Surrogate-model predictions

Ti5Al2C3(0001) (R-3m) on top of MnIr(110) (P4/mmm) was studied in estimated r2SCAN+rVV10, where its ideal work of separation (W_sep) equals 4.93 J/m².
Within estimated r2SCAN+rVV10, VRh3(110) (Pm-3m) on top of VNi3(101) (I4/mmm) is found to have an ideal work of separation (W_sep) of 5.4 J/m².
PdGa(100) (P213) on top of Sr2TiO4(001) (I4/mmm) was studied in estimated r2SCAN+rVV10 (remark: this method failed a lab check: work of separation), where its ideal work of separation (W_sep) equals 0.91 J/m².
P63/mcm Hf5Si3(0001) on Cmc21 Cs2S3(110) was studied in estimated r2SCAN+rVV10 (remark: this method failed a lab check: work of separation), where its ideal work of separation (W_sep) equals 1.57 J/m².
Within estimated r2SCAN+rVV10, PbBi2S4(001) (Pnma) on top of LaCuOS(001) (P4/nmm) is found to have an ideal work of separation (W_sep) of 1.07 J/m².
Within estimated r2SCAN+rVV10, I4/mcm CuAl2(110) on P4/mbm V3B2(100) is found to have an ideal work of separation (W_sep) of 3.96 J/m².
P-3m1 Sc2C(10-10) on P63/mmc Hf3Al3C5(0001) was studied in estimated r2SCAN+rVV10, where its ideal work of separation (W_sep) equals 2.85 J/m².
C2/m Ni3Sn4(100) on Fm-3m LuN(100) was studied in estimated r2SCAN+rVV10 (remark: this method failed a lab check: work of separation), where its ideal work of separation (W_sep) equals 1.94 J/m².
Within estimated r2SCAN+rVV10, LaCuO3(11-20) (R-3c) on top of FePt(100) (P4/mmm) is found to have an ideal work of separation (W_sep) of 3.52 J/m².
6H SiC(0001)B on top of Rb2Te(111) (Fm-3m) was studied in estimated r2SCAN+rVV10, where its ideal work of separation (W_sep) equals 1.38 J/m².
Within estimated r2SCAN+rVV10, HfB2(10-11) (P6/mmm) on top of MoSi2(110) (I4/mmm) is found to have an ideal work of separation (W_sep) of 3.81 J/m².
Within estimated r2SCAN+rVV10, ZrB2(10-11) (P6/mmm) on top of HfS2(0001) (P-3m1) (remark: this method failed a lab check: work of separation) is found to have an ideal work of separation (W_sep) of 0.79 J/m².
Within estimated r2SCAN+rVV10, Ti3Al(10-10) (P63/mmc) on top of Cu2GeTe3(010) (Imm2) is found to have an ideal work of separation (W_sep) of 2.3 J/m².
Within estimated r2SCAN+rVV10, Ag(100) (Fm-3m) on top of Al5C3N(0001) (P63/mmc) (remark: this method failed a lab check: work of separation) is found to have an ideal work of separation (W_sep) of 1.34 J/m².
Within estimated r2SCAN+rVV10, a film of Be(0001) on β-silicon nitride-type Si3N4(0001) (remark: this method failed its lab check) is found to have a separation work of 1.29 J/m².
Er(0001) (P63/mmc) on top of La2BiO2(103) (I4/mmm) was studied in estimated r2SCAN+rVV10, where its ideal work of separation (W_sep) equals 2 J/m².
Mo2N(001) (I41/amd) on top of HfO2(111) (Fm-3m) was studied in estimated r2SCAN+rVV10 (remark: this method failed a lab check: work of separation), where its ideal work of separation (W_sep) equals 1.89 J/m².
Within estimated r2SCAN+rVV10, Fd-3m LiGa(111) on P42/mnm MnO2(101) (remark: this method failed a lab check: work of separation) is found to have an ideal work of separation (W_sep) of 2.31 J/m².
Within estimated r2SCAN+rVV10, NbB(111) (Cmcm) on top of LuS(100) (Fm-3m) is found to have an ideal work of separation (W_sep) of 2.73 J/m².
TiRu(100) (Pm-3m) on top of YGe(001) (Cmcm) was studied in estimated r2SCAN+rVV10, where its ideal work of separation (W_sep) equals 3.52 J/m².
Within estimated r2SCAN+rVV10, InN(10-10) (P63mc) on top of PdS2(001) (Pbca) is found to have an ideal work of separation (W_sep) of 0.74 J/m².
Within estimated r2SCAN+rVV10, PdAs2(100) (Pa-3) on top of YB6(110) (Pm-3m) is found to have an ideal work of separation (W_sep) of 1.8 J/m².
Within estimated r2SCAN+rVV10, a film of Mg(0001) on NaTaO3(001) (remark: this method failed a lab check: a work of adhesion's change between two substrates) is found to have a separation work of 0.84 J/m².
Hf2Si(001) (I4/mcm) on top of Nb2AlC(0001) (P63/mmc) was studied in estimated r2SCAN+rVV10, where its ideal work of separation (W_sep) equals 4.34 J/m².